# Neural-network predictions for real and hypothetical materials

A Se-on-P antisite defect in P₂Se₂S (C2/m) was studied in ML-HSE06 (remark: further charges may be stable), where its donor level (+/0) above Ev equals 0.37 eV.
Within ML-HSE06, Ca-site Mn in Ca₃AsCl₃ (Pm3̄m) (remark: further charges may be stable) is found to have a donor level (+/0) above Ev of 0.09 eV.
Within ML-r²SCAN with HSE06 band edges, O-site C in Bi₂(SeO₃)₃ (P2₁/c) (remark: further charges may be stable) is found to have a donor level (+/0) above Ev of 2.41 eV.
O-site F in TlNdP₄O₁₂ (P2₁/c) was studied in ML-r²SCAN with HSE06 band edges (remark: further charges may be stable; 4f levels left out), where its donor level (+/0) above Ev equals 4.03 eV.
Within ML-DD-RSH-CAM, Mo-site Mn in CaMoO₄ (I4₁/a) (remark: further charges may be stable) is found to have a donor level (+/0) above Ev of 1.31 eV.
An O interstitial in KCO (I4/mmm) was studied in ML-HSE06 (remark: further charges may be stable), where its donor level (+/0) above Ev equals 0.38 eV.
Within ML-HSE06, S-site F in MoSeS (P6₃mc) (remark: further charges may be stable) is found to have a donor level (+/0) above Ev of 0.53 eV.
Within ML-DD-RSH-CAM, Cu-site Zn in Cu₂HgSiTe₄ (I4̄2m) (remark: further charges may be stable) is found to have a donor level (+/0) above Ev of 0.96 eV.
Within ML-DD-RSH-CAM, P vacancy in Ge3P4 (P-43m) (remark: further charges may be stable) is found to have a donor level (+/0) above Ev of 0.23 eV.
Within ML-r²SCAN with HSE06 band edges, Sb-site Te in ScNiSb (F4̄3m) (remark: further charges may be stable) is found to have a donor level (+/0) above Ev of 0.34 eV.
An O vacancy in LaNbO₄ (I4₁/a) was studied in ML-HSE06 (remark: further charges may be stable), where its donor level (+/0) above Ev equals 4.04 eV.
Within ML-r²SCAN with HSE06 band edges, Ca-site Mo in CaInF₅ (C2/c) (remark: further charges may be stable) is found to have a donor level (+/0) above Ev of 5.35 eV.
Within ML-r²SCAN with HSE06 band edges, a Te-on-La antisite defect in La₂TeO₆ (P2₁/c) (remark: further charges may be stable) is found to have a donor level (+/0) above Ev of 3.45 eV.
Within ML-HSE06, an O interstitial in Mg₄Nb₆O₁₉ (I23) (remark: further charges may be stable) is found to have a donor level (+/0) above Ev of 1.72 eV.
W-site Re in Sr₃WN₄ (Pmn2₁) was studied in ML-DD-RSH-CAM (remark: further charges may be stable), where its donor level (+/0) above Ev equals 2.92 eV.
F on S's site in SiS2 (I-42d) was studied in ML-r²SCAN with HSE06 band edges (remark: further charges may be stable), where its donor level (+/0) above Ev equals 2.13 eV.